Note: every value here is a machine-learned estimate of the named method's result; none was calculated or measured. Some random noise has been added.

Note on La(111) in contact with TaB(111) (CrB structure) across an interface containing F impurities at 5.9e14 cm⁻² (remark: not checked against measurements): work of adhesion (energy per area to part the interface into relaxed surfaces, leaving the impurity where the energy is lower) with surrogate r2SCAN is 2.35 J/m².
Going by surrogate HSE06, the trapping energy (energy released when the neutral cluster binds one more neutral interstitial) for a single H interstitial held at a complex of one vacancy and one Se on adjoining lattice sites in silicon should be about 2.94 eV.
Method: surrogate HSE06; property: association energy (energy released on pairing, with all species neutral); structure: the 1NN complex of an interstitial C atom with the Li interstitial in Si; value: 1.2 eV.
Question: For the CuZn(110)-on-Mg-ended cubic perovskite-type KMgF3(001) interface carrying C at 2.1 atoms per nm² (remark: not checked against measurements), what is the relaxed work of separation (impurity left on the energetically preferred surface) in surrogate r2SCAN? Answer: about 0.5 J/m2.
Next is the nearest-neighbour configuration of substitutional S on the O site and the P_O substitutional defect in HfO2 (P21/c), where surrogate HSE06 puts the pairing energy (isolated neutral defects minus neutral pair, positive if bound) at 1.0 eV.
Checked the surrogate HSE06 binding energy (cost of moving the two defects far apart, all species neutral) for a complex of the Na_Si substitutional defect and an interstitial Ni atom at nearest-neighbour separation in SiGe (F-43m) and got 2.02 eV.
The surrogate r2SCAN+rVV10 value of the impurity-modified work of separation for a film of Ru(0001) on δ-MoN-type MoN(10-10) with 7.2 atoms of S per square nanometre at the interface (remark: this method has passed no lab check, and failed one on pairs that react) is 0.8 J/m2.
Turning to a cluster of two Bi substituted next to a vacancy in Ge (Fd-3m) with an extra Au atom between lattice sites attached, the surrogate HSE06 interstitial binding energy (relative to the existing neutral cluster and a distant neutral interstitial, positive if bound) amounts to 2.8 eV.
For Mg(0001) in contact with V-ended V3Si(001) (A15 structure) across an interface containing Cl impurities at 7.3e14 cm⁻² (remark: this method has passed no lab check, and failed one on pairs that react), surrogate r2SCAN+rVV10 gives the separation energy per unit area (after relaxation, impurity kept on the side that minimizes the energy) as about 0.6 J/m2.
Method: surrogate r2SCAN; property: work of separation (relaxed separated slabs minus the joined interface, per unit area, with the impurity on its preferred side); structure: Au(111)/TiO2-ended SrTiO3(001) (cubic perovskite structure) with H at an areal density of 2.2 nm^-2 between film and substrate (remark: not checked against measurements); value: about 0.04 J/m².
In the surrogate r2SCAN description of an extra S atom between lattice sites at the boundary between Si(111) and a film of Ti3Pt5 (remark: an idealized interface), the solute segregation energy (energy with the dopant at its preferred interface site less that with it in the semiconductor) is -1.4 eV.
Question: For an interstitial S atom at the interface that Ge(110) forms with Zr5Si3 (remark: an idealized interface), what is the interfacial dopant segregation energy in surrogate r2SCAN? Answer: -3.0 eV.
Next is interstitial Zn in the interfacial region of amorphous Sc0.6La0.4O1.5/Si(001) (remark: an idealized interface; a learned potential made the glass), where surrogate r2SCAN puts the segregation energy (energy change on moving the dopant from inside the semiconductor to its most stable interface site) at about -2.9 eV.
The surrogate HSE06 pairing energy (isolated neutral defects minus neutral pair, positive if bound) for the 1NN complex of a vacancy left by a missing La atom with interstitial O in rhombohedral LaAlO3 is about 1.0 eV.
We report the surrogate r2SCAN relaxed film-substrate work of separation for a layer of Au(111) on a substrate of Re-ended rhenium diboride-type ReB2(0001) with S at a coverage of 0.43 ML sandwiched between them (remark: not checked against measurements) as 0.47 J/m2.
